Estimates for ideal, clean interfaces

At the ML-estimated r2SCAN+rVV10 level, P4/nmm CaHI (001) deposited on R-3 CaSnO3 (10-14) shows an interface separation energy of 0.3 J/m^2.
At the ML-estimated r2SCAN+rVV10 level, Pm-3m K3OI (110) deposited on I-42d ZnSnSb2 (110) shows an interface separation energy of 0.3 J/m^2.
According to ML-estimated r2SCAN+rVV10, Pm-3m Pd3Sn (111) deposited on Pnma LaGaO3 (110) (remark: this method failed a lab check: work of separation) has an interface separation energy of 0.9 J/m^2.
At the ML-estimated r2SCAN+rVV10 level, Pnma CoB (210) deposited on Pnma GdScO3 (001) (remark: this method failed a lab check: work of separation) shows an interface separation energy of 1.8 J/m^2.